Estimates, from a fitted model

ML-estimated bandgap [electronvolts]
Na₂In₂GeSe₅.₉₆Te₀.₀₄ 2.5
Nd₃Bi₅Se₄S₃O₉ 1.3
KSnBr₃ 2.7
LaCo₀.₀₇Nb₀.₉₃O₃ 0.67
InB1.57O0.43 1.2
Gd(AlS2)3 2.9
AlGaSb2 1.2
Zn₅.₆GaSn₀.₄O₈ 3.1
Mo₀.₈₂S₀.₁Se₁.₉W₀.₁₈ [P6̄m2, No. 187] 1.6
K₃In₂Cl₉ 4.5
BeCdTe2 2.5
Li₀.₄Na₀.₁GePb₁.₇₅S₄ 2.1
CdLuPSe₀.₀₅S₀.₉₅ 1.9
Li₀.₉₅Zn₀.₁₈Ga₀.₀₅Si₁.₈₂N₃ 5.7
RbMg(BO₂)₃ 6.9
Mg₂InAgO₄ 3.0